Wherever a method is named below, the value is a machine-learned estimate of what it would give, not a calculation or measurement. Some random noise has been added.

The short answer is that the ML-estimated r2SCAN+rVV10 work of adhesion (energy per area to part the interface into relaxed surfaces, leaving the impurity where the energy is lower) for a layer of Ir(001) on a substrate of TiO2-ended cubic perovskite-type BaTiO3(001) with 0.56 ML of H sandwiched between them (remark: this method failed a lab check: a work of adhesion's change between two substrates) is 0.86 J/m2.
ML-estimated r2SCAN+rVV10 | the Cr(110)/rock salt-type NbN(001) junction incorporating N at a dose of 6.9e14 cm^-2 (remark: this method has passed no lab check, and failed one on pairs that react) | impurity-modified work of separation | about 2.2 J/m²
The ML-estimated r2SCAN+rVV10 value of the work of separation (relaxed, with the impurity staying on whichever surface gives the lower energy) for Ni(001) deposited over N at 0.80 monolayer coverage on Ta-ended TaN(0001) (ε-TaN structure) (remark: this method has passed no lab check, and failed one on pairs that react) is about 2.3 J/m2.
The relaxed interfacial work of separation obtained with ML-estimated r2SCAN for the Cu(001)/corundum-type Al2O3(11-20) interface with H at a dose of 2.8e14 cm^-2 (remark: not checked against measurements) is 1.1 J/m2.
With exchange and correlation described by ML-estimated r2SCAN, the relaxed adhesion energy (work per area to split the interface, minimized over which surface keeps the impurity) for Cu(111) on lithium metasilicate-type Li2SiO3(100) with 1.3e15 O atoms per square centimetre where the two meet (remark: not checked against measurements) is 0.8 J/m².
